Estimates, from a fitted model

For each compound: ML-estimated thermal conductivity k [W/(m K)]; ML-estimated Knoop hardness [GPa]; ML-estimated atomic volume [Å³ per atom]; ML-estimated formation energy [eV/atom]; ML-estimated Young's modulus E [GPa]
HoSbSi 15, 4.79, 22.8, -0.77, 119
Zn2Pd6Pb3Se14 1.0, 1.84, 23.0, -0.40, 46.9
POs$_3$Br$_{15}$ 0.9, 1.15, 30.8, -0.38, 15.8
intermetallic PdMg$_2$Sn$_2$ 26, 4.02, 21.4, -0.48, 86
AlSiS 16, 4.13, 21.3, -0.85, 62
intermetallic Hf$_{0.51}$Zr$_{0.49}$Zn$_2$ 20, 5.5, 16.65, -0.37, 162
LiLa$_{0.95}$Lu$_{0.05}$F$_4$ (lithium lanthanum lutetium fluoride) 3.7, 2.57, 12.73, -4.07, 84
Sb2Se2.29S0.71 0.9, 0.80, 26.4, -0.26, 35.8